Machine-learning estimates, not calculations

## β-TeO3 (10-11) deposited on cubic SiC2N4 (100)
surrogate r2SCAN+rVV10 results
ideal work of separation (W_sep): 1.25 J m⁻²

## cubic Yb (100) deposited on hexagonal Cd (0001)
surrogate r2SCAN+rVV10 results
ideal work of separation (W_sep): 1.55 J m⁻²

## I4/mcm Mo5Si3(100) on Pm-3m Ni3Si(100)
surrogate r2SCAN+rVV10 results
ideal work of separation (W_sep): 5.23 J m⁻²

## P-3m1 PtTe2(0001) on P-6m2 TaN(10-10)
surrogate r2SCAN+rVV10 results
ideal work of separation (W_sep): 0.57 J m⁻²

## orthorhombic Ru4Si3 (001) deposited on cubic Pd3Sn (100)
surrogate r2SCAN+rVV10 results
ideal work of separation (W_sep): 3.7 J m⁻²

## rock salt-structured TiC (001) with an AgMg (110) overlayer
surrogate r2SCAN+rVV10 results
remark: this method has passed no lab check, and failed one on pairs that react
separation work: 1.73 J m⁻²

## hexagonal Ru (0001) deposited on cubic Ge (111)
surrogate r2SCAN+rVV10 results
remark: this method failed a lab check: work of separation
ideal work of separation (W_sep): 3.14 J m⁻²

## tetragonal Ta2B (211) deposited on cubic ErSb (100)
surrogate r2SCAN+rVV10 results
ideal work of separation (W_sep): 2.39 J m⁻²

## orthorhombic Cr3C2 (001) deposited on tetragonal InGaAs2 (100) [zincblende (110)]
surrogate r2SCAN+rVV10 results
remark: this method failed a lab check: work of separation
ideal work of separation (W_sep): 2.49 J m⁻²

## cubic YZn (110) deposited on hexagonal AlN (11-20)
surrogate r2SCAN+rVV10 results
remark: this method failed a lab check: work of separation
ideal work of separation (W_sep): 1.88 J m⁻²

## In2O3 (01−12) (corundum type) with a CoAl (110) overlayer
surrogate r2SCAN+rVV10 results
remark: this method failed a lab check: a work of adhesion's change between two substrates
separation work: 2.12 J m⁻²

## orthorhombic LaYO3 (100) deposited on orthorhombic BaPbO3 (121)
surrogate r2SCAN+rVV10 results
ideal work of separation (W_sep): 1.96 J m⁻²

## P213 RhSi(110) on Pm-3m NdZn(111)
surrogate r2SCAN+rVV10 results
ideal work of separation (W_sep): 2.9 J m⁻²

## hexagonal AlB2 (10-12) deposited on aragonite-type NdBO3 (011)
surrogate r2SCAN+rVV10 results
remark: this method failed a lab check: work of separation
ideal work of separation (W_sep): 1.24 J m⁻²

## MAX-phase V2GaC (0001) deposited on cubic TiRu (100)
surrogate r2SCAN+rVV10 results
ideal work of separation (W_sep): 5.12 J m⁻²

## Fm-3m Pd(100) on Fm-3m NaI(100)
surrogate r2SCAN+rVV10 results
remark: this method failed a lab check: work of separation
ideal work of separation (W_sep): 0.92 J m⁻²